Rough figures, taken from calculations and perturbed at random

Compound & Symmetry & Case & Method & Remark & Result \\
\hline
monoclinic ZrO2 & - & N replacing an O atom beside substitutional C on the O sublattice & approximate HSE06 & a level of C_O–N_O may be missing & +3/+2 thermodynamic level below the CBM 1.75 eV \\
ZrSiO4 & I41/amd & migration of interstitial lithium, zircon-type, charge +1 & approximate HSE06 & - & migration barrier (along [0 0 1]) 0.01 eV \\
4H-SiC & - & O atom occupying a C site beside substitutional Al on the Si sublattice & approximate HSE06 & - & fixed-charge binding energy for Al_Si(-1) + O_C(+1) → Al_Si–O_C(0) 1.47 eV \\
Hf0.5Zr0.5O2 in hafnia's polar orthorhombic form, with Hf and Zr in alternate (001) planes & - & Y at a site normally held by Zr paired with the Ta-on-Hf substitution at nearest-neighbour distance & approximate HSE06 & some electrons of Ta_Hf–Y_Zr(-3) may be the host's own & (-1/-3) level measured from the valence band maximum 4.72 eV \\
monoclinic HfO2 & P21/c & calcium on the hafnium site next to a vacancy on the oxygen site & approximate HSE06 & the host may rearrange around Ca_Hf–v_O(+2); a lower state of Ca_Hf–v_O(+2) may be missing & +2/0 level below the conduction band minimum 4.8 eV \\
corundum (Al2O3) & - & 1NN complex of Ti on the Al sublattice with the Zr_Al substitutional defect & approximate HSE06 & - & binding energy of the pair in charge state +2 -0.55 eV \\
zinc-blende GaAs & - & Si on the As sublattice and O occupying one As site side by side & approximate HSE06 & - & association energy for O_As(+1) + Si_As(-1) → O_As–Si_As(0) 0.39 eV \\
α-quartz SiO2 & - & Ge_Si substitution paired with an O atom at an interstitial site & approximate HSE06 & - & transition level above valence band (0/-1) 3.77 eV \\